Estimated by a model fitted to DFT

| compound | method | remark | ideal work of separation [J/m²] |
|---|---|---|---|
| TiS$_2$(0001) (P-3m1)/Na$_2$S(111) (Fm-3m) | ML-estimated r2SCAN+rVV10 | - | 0.4 |
| Zr$_2$InN(0001) (P6$_3$/mmc)/Re(10-11) (P6$_3$/mmc) | ML-estimated r2SCAN+rVV10 | - | 5.19 |
| FePt(101) (P4/mmm)/Ca$_2$SiO$_4$(100) (Pnma) | ML-estimated r2SCAN+rVV10 | this method failed a lab check: work of separation | 0.56 |
| Pm-3m ErMg(111) on Fm-3m Co(110) | ML-estimated r2SCAN+rVV10 | - | 3.35 |
| TaO$_2$(100) (P4$_2$/mnm)/Y$_3$Ge$_4$(001) (Cmcm) | ML-estimated r2SCAN+rVV10 | - | 1.16 |
| Im-3m Nb(111) on Pbam Ru5Si3(100) | ML-estimated r2SCAN+rVV10 | - | 5.45 |
| Ni$_3$Se$_2$(10-11) (R32)/Nb(100) (Im-3m) | ML-estimated r2SCAN+rVV10 | - | 3.19 |
| P63/mmc PtSn(10-10) on Pm-3m ScRh3(100) | ML-estimated r2SCAN+rVV10 | - | 3.02 |
| Li$_2$S(111) (Fm-3m)/KErS$_2$(0001) (R-3m) | ML-estimated r2SCAN+rVV10 | - | 0.38 |
| Mo$_3$Al$_2$C(110) (P4$_1$32)/V(110) (Im-3m) | ML-estimated r2SCAN+rVV10 | - | 4.44 |
| Ni$_3$Sn$_4$(001) (C2/m)/Ge(100) (Fd-3m) | ML-estimated r2SCAN+rVV10 | this method failed a lab check: work of separation | 1.85 |
| Co$_2$Si(100) (Pnma)/NbSb$_2$(20-1) (C2/m) | ML-estimated r2SCAN+rVV10 | - | 3.43 |
| Ta$_2$Se(001) (P4/nmm)/TiSi$_2$(111) (Fddd) | ML-estimated r2SCAN+rVV10 | - | 0.45 |
| ZrTe(10-10) (P-6m2)/AgScO$_2$(0001) (R-3m) | ML-estimated r2SCAN+rVV10 | this method failed a lab check: work of separation | 1.08 |
| Ir(110) (Fm-3m)/SnSe(100) (Pnma) | ML-estimated r2SCAN+rVV10 | this method failed a lab check: work of separation | 2.35 |
| As$_2$Te$_3$(100) (C2/m)/RbYS$_2$(0001) (R-3m) | ML-estimated r2SCAN+rVV10 | - | 0.24 |